Surrogate-model predictions.

With ML-r2SCAN+rVV10, we obtain for Ba1 Se3 Te1 in Pnma a highest phonon frequency of 239 cm-1.
With ML-r2SCAN+U, we obtain for CoPd2ZrO6 in Cmmm a highest phonon frequency of 714 cm-1.
With ML-r2SCAN+U, we obtain for Fe1 Mg1 O2 in R-3m a highest phonon frequency of 640 cm-1.
Calculations on Ba1 Cr3 O12 P4 in C2 with ML-r2SCAN+U yield a highest phonon frequency of 1201 cm-1.